Properties predicted by machine learning for real and hypothetical materials (not simulated directly)

We ran ML-r2SCAN on Fe3GePd11Pt2 in Fmmm and found that its ΔEf is -0.22 eV atom⁻¹.

When Ta3Nb2Ir15 in P4/mmm is calculated with ML-r2SCAN, the ΔEf is -0.70 eV atom⁻¹.

When Co7SbIr9 in P4/mmm is calculated with ML-r2SCAN, the ΔEf is 0.06 eV atom⁻¹.

We ran ML-r²SCAN+rVV10 on Rb3Ce2AcSe6 in C2/m and found that its ΔEf is -2.04 eV atom⁻¹.

When CdZnMnS3 in Imm2 is calculated with ML-r2SCAN, the ΔEf is -0.96 eV atom⁻¹.

When TlCaMg4O(OH)6F5 in Pm is calculated with ML-r²SCAN+rVV10, the ΔEf is -2.40 eV atom⁻¹.

We ran ML-r²SCAN+rVV10 on Al2Po4TeS2 in C2/m and found that its ΔEf is -0.46 eV atom⁻¹.

We ran ML-r²SCAN+U on Ir2NpBr6 in P42/mnm and found that its ΔEf is -0.81 eV atom⁻¹.

We ran ML-r2SCAN on ScFe5Cu3Pt5 in P21/c and found that its ΔEf is -0.35 eV atom⁻¹.

We ran ML-HSEsol on Ir2SiSn2Te in P21 and found that its ΔEf is -0.44 eV atom⁻¹.

We ran ML-r2SCAN on Y2Fe9Ge2OsAu3 in C2/m and found that its ΔEf is -0.18 eV atom⁻¹.

We ran ML-r²SCAN+U on Na2CoPt2O6 in C2/m and found that its ΔEf is -1.22 eV atom⁻¹.

We ran ML-r2SCAN on Ca3Zr2PuC6 in C2/m and found that its ΔEf is -0.35 eV atom⁻¹.

When TaAl2Ge in I4/mmm is calculated with ML-r2SCAN, the ΔEf is -0.10 eV atom⁻¹.

When Tb2Ni2O5 in Pmc21 is calculated with ML-r²SCAN+U, the ΔEf is -2.65 eV atom⁻¹.

When LaAl in P-6m2 is calculated with ML-PBEsol, the ΔEf is -0.35 eV atom⁻¹.